crystal & space group & system & method & remark & result \\
\hline
a-N$_{0.6}$Ga$_{0.4}$O$_{2.1}$ on top of 4H-SiC & - & - & ML-r²SCAN with hybrid band edges & a learned potential made the glass; this method failed a lab check & electron tunneling barrier 1.33 eV \\
orthorhombic RbNaN$_{2}$H$_{4}$ & Pnma & vacant nitrogen site (VN) & ML-r²SCAN with HSE06 band edges & further charges may be stable & (0/−) acceptor level above the valence band 3.56 eV \\